Machine-learned estimates follow: all values approximate what the named method would give, and none is a calculation or measurement. Some random noise has been added.

Q: What is the estimated r2SCAN+rVV10 relaxed work of separation (cost per unit area of detaching the film, with the impurity on the more favourable face) for the ruthenium(0001)/β-silicon nitride-structured silicon nitride (101̄0) interface after the addition of an amount of hydrogen equivalent to 1/4 ML (remark: this method failed its lab check)? A: 1.6 J/m².
System: a substitutional Fe dopant neighboring a substitutional Ba dopant in diamond-cubic germanium (Fd-3m, cubic); functional: estimated DFT-HSE06; complex binding energy for neutral defects (> 0 is attractive): about 1.9 eV.
For a system consisting of an interstitial scandium atom at the boundary between silicon(100) and a film of a-Ga₀.₉Al₀.₁O₁.₅ (remark: an idealized interface; a learned potential made the glass), the estimated DFT-r2SCAN best-site segregation energy is -4.11 eV.
The estimated DFT-r2SCAN number for the segregation energy (best interface site versus semiconductor bulk, negative values favour pile-up) of indium occupying one Ge site where IrSn meets germanium(100) (remark: an idealized interface) is -1.11 eV.
Using estimated DFT-r2SCAN, we find that the minimum segregation energy (interface minus semiconductor interior, at the most favourable site) for an interstitial zirconium atom at the interface of platinum on silicon(110) (remark: an idealized interface) is -2.5 eV.
For the binding energy (positive if they attract) (between neutral defects) for the sulfur–nitrogen complex (S_Ge–N_i) in Ge, the estimated DFT-HSE06 value is about 1.8 eV.
The predicted trap binding energy (last interstitial only, all species neutral, positive if trapped) for a cluster of one Zn substituted next to a vacancy in diamond-cubic Ge (#227) after capturing the Co_i defect, using estimated DFT-HSE06, is 3.0 eV.
The short answer is that the estimated r2SCAN+rVV10 relaxed work of separation (cost per unit area of detaching the film, with the impurity on the more favourable face) for the silver(111)/osmium dioxide (101) stack with 6.1 carbon atoms per square nanometre between the layers (remark: this method has passed no lab check, and failed one on pairs that react) is 0.73 J/m².
For a single hafnium interstitial added to the dopant-decorated vacancy S2V in Si, the capture energy (drop in energy on adding one neutral interstitial to the neutral cluster) at the estimated DFT-HSE06 level of theory is 3.11 eV.
Question: For an extra nitrogen atom between lattice sites at the interface of iridium oxide on SiGe(100) (remark: an idealized interface), what is the best-site segregation energy (interface minus semiconductor interior) in estimated DFT-r2SCAN? Answer: -1.5 eV.
For an overlayer of titanium nitride (001) on platinum silicide (111) with fluorine at 0.13 monolayer coverage at the buried interface (remark: not checked against measurements), we find the estimated DFT-r2SCAN work of separation (relaxed, with the impurity staying on whichever surface gives the lower energy) to be about 0.33 J/m².
The short answer is that the estimated DFT-HSE06 complex binding energy for neutral defects (positive = bound) for Na_Ge-Bi_Ge in zinc-blende SiGe (an ordered alloy) is 2.26 eV.
System: nickel at an interstitial site where Hf₅Si₃ meets germanium(111) (remark: an idealized interface); functional: estimated DFT-r2SCAN; interface segregation energy (lowest-energy interface site minus semiconductor bulk site): -1.63 eV.
Based on estimated DFT-r2SCAN, the best-site segregation energy for strontium monosilicide on silicon(110) with one hydrogen atom in an interstitial position at the interface (remark: an idealized interface) is estimated at -1.28 eV.
